Estimates, from a fitted model

For each compound: ML-estimated highest phonon frequency ω_max [cm⁻¹]; ML-estimated Debye temperature [K]
TcLiSr2O6: 820, 390
Sr0.95Ca0.05CuAs: 210, 310
Nb3Be2Rb9S14: 650, 190
Co3C2: 720, 530
GaNaAs2O7: 1000, 450
La2MgSnS6: 370, 300
AgVCs2Te4: 290, 120
Ga2CoRb2S6: 420, 230
NbRb3S8 (I-42m, tetragonal): 490, 190
WMgCd2O6: 800, 390
RbAgP2S6: 610, 190
NiH4SO5: 3200, 470
CuNd3SiTe7: 310, 200
In0.15Ga0.85As: 270, 320
Cl4CoH16MgTe8: 2300, 160
PdNa2Ge2: 310, 250